ML estimates for known or invented materials:

Q: What does ML-r2SCAN with HSE06 band edges give for the Ga(Ca) defect in CaGdGaHfO₆ (space group Pc, No. 7) (in the growth that favours it most) (remark: further charges may be stable)?
A: The formation energy with the Fermi level at midgap is 1.4 eV.

Task: estimate the ML-r2SCAN+rVV10 with HSE06 band edges result for the Al(Mg) defect in NaMg₂AlSe₄ (space group Cm, No. 8) (in the growth that favours it most) (remark: further charges may be stable).
Answer: formation energy with the Fermi level at midgap -0.5 eV

Q: What does an ML model of the study of a defect (r2SCAN, against HSE06's band edges) give for the Hᵢ defect in InGa₂AlO₆ (space group C2/c, No. 15) (remark: further charges may be stable)?
A: The defect formation enthalpy at mid-gap E_F under the growth conditions most favourable to the defect is 0.1 eV.

Q: What does ML-r2SCAN with HSE06 band edges give for the V(Cs) defect in Cs₂TiO₃ (space group Cmcm, No. 63) (in the growth that favours it most) (remark: further charges may be stable)?
A: The formation energy with the Fermi level at midgap is 0.0 eV.

Q: What does ML-r2SCAN with HSE06 band edges give for the N(O) defect in Ga₃AlO₆ (space group R3̄, No. 148) (in the growth that favours it most) (remark: further charges may be stable)?
A: The formation energy with the Fermi level at midgap is 2.5 eV.

Task: estimate the ML model of the study of a defect (r2SCAN+rVV10, against HSE06's band edges) result for the Ge(S) defect in Ag₂S₃ (space group Fdd2, No. 43) (remark: further charges may be stable).
Answer: defect formation enthalpy at mid-gap E_F under the growth conditions most favourable to the defect 1.0 eV

Q: What does ML-r2SCAN with HSE06 band edges give for the N(O) defect in Y₆WO₁₂ (space group R3̄, No. 148) (in the growth that favours it most) (remark: further charges may be stable)?
A: The formation energy with the Fermi level at midgap is 1.7 eV.

Task: estimate the ML model of the study of a defect (r2SCAN+rVV10, against HSE06's band edges, with one trapped carrier's self-interaction removed) result for S on P's site in CuPN2 (space group I-42d) (remark: further charges may be stable).
Answer: defect formation enthalpy at mid-gap E_F under the growth conditions most favourable to the defect 3.7 eV

Task: estimate the ML-r2SCAN with HSE06 band edges result for the V(Mg) defect in Mg₆Se₅Te (space group C2/m, No. 12) (in the growth that favours it most) (remark: further charges may be stable).
Answer: formation energy with the Fermi level at midgap 0.4 eV

Task: estimate the ML-r2SCAN+rVV10 with HSE06 band edges result for Sc on Sr's site in Sr4SbAsO (space group I4mm) (in the growth that favours it most) (remark: further charges may be stable).
Answer: formation energy with the Fermi level at midgap 0.3 eV

Task: estimate the ML-r2SCAN+rVV10 with HSE06 band edges result for the Cd(Se) defect in MgCd₂Se₃ (space group Imm2, No. 44) (in the growth that favours it most) (remark: further charges may be stable).
Answer: formation energy with the Fermi level at midgap 1.9 eV

Task: estimate the ML-r2SCAN with HSE06 band edges result for the Liᵢ defect in DyPS₄ (space group I4₁/acd, No. 142) (in the growth that favours it most) (remark: further charges may be stable).
Answer: formation energy with the Fermi level at midgap 0.5 eV

Q: What does ML-r2SCAN with HSE06 band edges give for the Si(Sn) defect in Be₂SnSiP₄ (space group I4̄, No. 82) (in the growth that favours it most) (remark: further charges may be stable)?
A: The formation energy with the Fermi level at midgap is 0.0 eV.

Q: What does ML-r2SCAN+rVV10 with HSE06 band edges give for Ni on Sn's site in MgBeSn2As4 (space group I-4) (in the growth that favours it most) (remark: further charges may be stable)?
A: The formation energy with the Fermi level at midgap is 1.9 eV.

Task: estimate the ML-r2SCAN+rVV10 with HSE06 band edges result for the Co(Mg) defect in MgCd₂ZnTe₄ (space group I4̄, No. 82) (in the growth that favours it most) (remark: further charges may be stable).
Answer: formation energy with the Fermi level at midgap 0.4 eV

Task: estimate the ML-r2SCAN with HSE06 band edges result for the F(S) defect in MgS (space group R3m, No. 160) (in the growth that favours it most) (remark: further charges may be stable).
Answer: formation energy with the Fermi level at midgap 0.6 eV

Task: estimate the ML-r2SCAN with HSE06 band edges result for the V(Zn) defect in Zn₂MoO₄ (space group C2/c, No. 15) (in the growth that favours it most) (remark: further charges may be stable).
Answer: formation energy with the Fermi level at midgap 0.9 eV

Q: What does ML-r2SCAN with HSE06 band edges give for the V(B) defect in Rh₃BO₆ (space group Pnma, No. 62) (in the growth that favours it most) (remark: further charges may be stable)?
A: The formation energy with the Fermi level at midgap is 2.2 eV.

Task: estimate the ML model of the study of a defect (r2SCAN+rVV10, against HSE06's band edges, with one trapped carrier's self-interaction removed) result for the O(As) defect in Al₅As₃S₃ (space group Pmc2₁, No. 26) (remark: further charges may be stable).
Answer: defect formation enthalpy at mid-gap E_F under the growth conditions most favourable to the defect 2.2 eV

Task: estimate the ML-r2SCAN with HSE06 band edges result for the V(F) defect in BaPbF₆ (space group R3̄, No. 148) (in the growth that favours it most) (remark: further charges may be stable).
Answer: formation energy with the Fermi level at midgap 0.6 eV

Q: What does ML-r2SCAN with HSE06 band edges give for the V(S) defect in Li₄Ac₂Al₄ZnS₁₂ (space group P1, No. 1) (in the growth that favours it most) (remark: further charges may be stable)?
A: The formation energy with the Fermi level at midgap is 1.6 eV.

Task: estimate the ML-r2SCAN with HSE06 band edges result for the Ga(Ti) defect in Pb₃ZrTi₂O₉ (space group Cm, No. 8) (in the growth that favours it most) (remark: further charges may be stable).
Answer: formation energy with the Fermi level at midgap -0.1 eV

Q: What does ML-r2SCAN with HSE06 band edges give for the Pr(Bi) defect in Ca₂Bi₂O₅ (space group P1̄, No. 2) (in the growth that favours it most) (remark: further charges may be stable)?
A: The formation energy with the Fermi level at midgap is 0.6 eV.

Task: estimate the ML-r2SCAN with HSE06 band edges result for Cl on O's site in CaC2O4 (space group Pmna) (in the growth that favours it most) (remark: further charges may be stable).
Answer: formation energy with the Fermi level at midgap 1.9 eV

Q: What does an ML model of the study of a defect (r2SCAN, against HSE06's band edges) give for the Oᵢ defect in HfO₂ (space group P4₂/mnm, No. 136) (remark: further charges may be stable)?
A: The defect formation enthalpy at mid-gap E_F under the growth conditions most favourable to the defect is 1.5 eV.

Task: estimate the ML-r2SCAN with HSE06 band edges result for the Al(Ti) defect in monoclinic Ba₂TiO₄ (in the growth that favours it most) (remark: further charges may be stable).
Answer: formation energy with the Fermi level at midgap -0.6 eV

Q: What does ML-r2SCAN with HSE06 band edges give for the C(N) defect in ScAlN₂ (space group Pmc2₁, No. 26) (in the growth that favours it most) (remark: further charges may be stable)?
A: The formation energy with the Fermi level at midgap is 1.1 eV.

Q: What does ML-r2SCAN with HSE06 band edges give for the Hᵢ defect in Cu₂CdSnSe₂S₂ (space group C2, No. 5) (in the growth that favours it most) (remark: further charges may be stable)?
A: The formation energy with the Fermi level at midgap is 1.3 eV.

Q: What does ML-r2SCAN+rVV10 with HSE06 band edges give for the Sb(Te) defect in Bi₂Te₃ (space group R3̄m, No. 166) (in the growth that favours it most) (remark: further charges may be stable)?
A: The formation energy with the Fermi level at midgap is 0.4 eV.

Task: estimate the ML-r2SCAN with HSE06 band edges result for the Mg(Sc) defect in SnSc₄O₇ (space group Pmn2₁, No. 31) (in the growth that favours it most) (remark: further charges may be stable).
Answer: formation energy with the Fermi level at midgap 0.0 eV

Task: estimate the ML model of the study of a defect (r2SCAN, against HSE06's band edges, with one trapped carrier's self-interaction removed) result for the Co(Al) defect in FeAl₃S₆ (space group P2₁/m, No. 11) (remark: further charges may be stable).
Answer: defect formation enthalpy at mid-gap E_F under the growth conditions most favourable to the defect 0.6 eV

Q: What does ML-r2SCAN with HSE06 band edges give for the Au(Ca) defect in double perovskite Ba₂CaTeO₆ (in the growth that favours it most) (remark: further charges may be stable)?
A: The formation energy with the Fermi level at midgap is 1.0 eV.